According to ML-DFT (r2SCAN), the (11$\bar{2}$0) surface of Chevrel-type CdMo$_{6}$S$_{8}$ has a surface energy σ of 0.50 J/m².

At the ML-DFT (r2SCAN) level, the (11-20) surface of Hf2V3Mn in P63/mmc shows a surface energy σ of 2.22 J/m².

At the ML-r²SCAN+rVV10 level, the (1 1 4) surface of K$_{5}$Ir$_{8}$B$_{8}$ in I4/mmm shows a surface energy σ of 0.64 J/m².

According to ML-DFT (r2SCAN), the (10-13) surface of LaSnGa2Te5 in P3m1 has a surface energy σ of 0.24 J/m².